# Properties predicted by machine learning for materials that may not exist (not first-principles results)

We ran ML-r2SCAN meta-GGA on K₂LiLa₂InGe₃O₁₂ (#2) (T/K = 300) and found that its isotope-pure lattice thermal conductivity (LTC) is 1.81 W/m·K. When PtTiS4 (C2/m) is calculated with ML-r²SCAN and r²SCAN+rVV10, the static relative permittivity is 30.4. When Ag₁₆Hg₇NiGe₈S₃₂ (#47) is calculated with ML-r²SCAN, without spin-orbit coupling, averaged at 300 K, over all directions, the ⟨mh*⟩ is 1.54 m₀. We ran ML-r²SCAN+rVV10 on a cubic CdS(100)/HfPdSn(100) stack (remark: this method failed a lab check) and found that its work per unit area to separate the interface into two free surfaces is 2.17 J m⁻². When Fe₄Pt₃Sn (#139) is calculated with ML-r2SCAN meta-GGA, the G-modulus is 63 GPa. We ran an ML model of a learned potential on amorphous Si59Mg33Sc8 oxynitride with 14% N and found that its density ρ is 2.70 g cm⁻³. We ran an ML model of a dielectric-dependent hybrid with spin–orbit coupling on LaAlO3/Ba0.5Ca0.5HfO3 on PrScO3(001) (remark: this method failed a lab check) and found that its valence band offset Ev(LaAlO₃) − Ev(Ba₀.₅Ca₀.₅HfO₃) is 0.60 eV. We ran ML-r²SCAN+U on AlSc2O4 (Imma) and found that its E_f is -3.48 eV per atom. We ran ML-r²SCAN+rVV10 with HSE06 band edges on the FePt(001)/Sr₂In₂O₅(100) interface (remark: this method failed a lab check) and found that its electron injection barrier is 0.60 eV. We ran ML-r²SCAN+rVV10 on P₁₁H₁₂AgBrN₂ (#2) and found that its electron effective mass is 2.9 m₀. When amorphous Ca76Si24 oxide is calculated with ML-r²SCAN+rVV10 (remark: a learned potential made the glass), the formation energy per atom is -3.21 eV per atom. We ran ML-RPBE on the MgPd₂Sn₂ (113) surface (#59) and found that its energy of carbon adsorption with the revised Perdew–Burke–Ernzerhof (RPBE) functional is 3.94 eV.